Properties predicted by machine learning for materials that may not exist (not simulated directly):

formula; space group; theory; electronic part of the relative permittivity (εel)
rhombohedral SmMnBiO4; R-3, rhombohedral; ML-DFT (r2SCAN); 4.99
monoclinic K9Dy2ScSb6O18; P21/m, monoclinic; ML-PBE0; 3.23